Estimates from a network trained on simulations for real and hypothetical materials (not calculations)

ML-r2SCAN meta-GGA run on Ba4Tl2CoPt4O13 [#14] finished: logarithmic derivative of the magnetic moment with respect to volume = 0.11
ML-r2SCAN meta-GGA run on Hf2VGa3 [#71] finished: logarithmic derivative of the magnetic moment with respect to volume = 3.93